Values estimated by a neural network for known or invented materials (not calculations)

Calculations on Si on Rb's site in Rb7K5O6 (Amm2) with ML-r2SCAN with HSE06 band edges (remark: further charges may be stable) yield a transition level above valence band (+1/0) of 2.10 eV.
With ML-r2SCAN+rVV10, we obtain for BaIn4Te7 (P4_2cm) a mean lattice thermal conductivity with one isotope of each element at 300 K by the Boltzmann equation in r2SCAN of 0.39 W/(m K).
With ML-DFT (r2SCAN), we obtain for O in W at 550 K a free energy of segregation to grain boundaries of -3.16 eV.
With ML-G0W0 with spin-orbit coupling, we obtain for Cs2SnBr2F4 (I4/mmm) a predicted band gap of 6.91 eV.
Calculations on a film of ZrO2(101) [P4_2/nmc] on Cu(111) [Fm-3m], coincidence cell 2 with ML-r2SCAN+rVV10 (remark: this method failed a lab check) yield a work of separation of 1.28 J/m².
Calculations on RuPAs (Pmn2_1) with ML-DFT (r2SCAN) (remark: without LO-TO splitting) yield a top optical phonon of 439 cm⁻¹.
With ML-DFT (r2SCAN), we obtain for Ca2Cu(HSeO3)2(SeO3)2 (P-1) (at 300 K) an isotopically pure lattice thermal conductivity of 2.09 W/(m K).
Calculations on the AgNbO3/BiAl0.5Sc0.5O3 interface on PrScO3(001) with an ML model of a dielectric-dependent hybrid with spin–orbit coupling (remark: this method failed a lab check) yield an electron barrier from the first layer into the second of 0.82 eV.
With ML-r2SCAN+U, we obtain for KNdMnWO6 (P2_1) a hole mass of 11.2 m_e.
Calculations on glassy Ge0.78Al0.22O1.89 with ML-DFT (r2SCAN) (remark: a learned potential made the glass) yield a static dielectric constant of 6.37.
Calculations on a neutral Al vacancy (V_Al) in LaIrAl11 (C2/m) (Al-rich) with ML-DFT (PBEsol) yield a defect formation energy of 0.41 eV.
With ML-DFT (r2SCAN), we obtain for V6Mn5Ni (Immm) a resistivity at 300 K of 17.4 μΩ cm.
With ML-r2SCAN+D3, we obtain for glassy Ge0.22Se0.78 (remark: a learned potential made the glass) a formation energy of -0.10 eV/atom.
Calculations on Sc2HgSiS4 (Pmn2_1) with ML-DFT (r2SCAN) yield a mean linear thermal expansion at 300 K of 11.2 ppm/K.
Calculations on a film of a-Sc0.8Mg0.2O1.4 on GaN with ML-r2SCAN with hybrid band edges (remark: a learned potential made the glass; this method failed a lab check) yield an electron barrier of 1.70 eV.
With ML-DFT (r2SCAN), we obtain for CaSc3S4 (Cmmm) a bulk modulus of 94 GPa.
Calculations on PbCaTe2 (R-3m) with ML-DFT (r2SCAN) yield an energy of formation of -1.18 eV per atom.
With ML-r2SCAN+rVV10, we obtain for Ta3Au (210) (Pm-3n) a work function of 4.39 eV.
With ML-DFT (r2SCAN), we obtain for Yb2GaAsO6 (C2/m) a shear modulus of 75 GPa.
With an ML model of a dielectric-dependent hybrid with spin–orbit coupling, we obtain for the BaSn0.5Ti0.5O3/Sr0.5Ca0.5Sn0.25Ti0.75O3 interface on SrHfO3(001) (remark: this method failed a lab check) an electron barrier from the first layer into the second of -0.80 eV.
With ML-DFT (PBEsol), we obtain for the (021) surface of Sc2IrSi2 (C2/m) a work function of 3.46 eV.
Calculations on Ca4Bi3 (P4/n) with ML-DFT (r2SCAN) yield a resistivity at 300 K of 118 μΩ cm.
With ML-r2SCAN+rVV10, we obtain for amorphous Ge48S39Se13 (remark: a learned potential made the glass) a density of 3.88 g/cm³.
With ML-DFT (r2SCAN), we obtain for HfMn5 (11-22) (P6/mmm) an adsorption energy of H by r2SCAN of -0.87 eV.